Estimates, from a fitted model

compound | ML-estimated Debye temperature θ_D [K]
LuGe2 = 284
CrOTe3 = 195
Bi2Mn (space group I4/mmm, no. 139) = 140
TePtSn (space group F-43m) = 255
Ta0.985S1.9B0.1 = 272
Co6Mn2MgCa3As8 = 283
SnPd2P2 = 260
Tb5Se7 = 233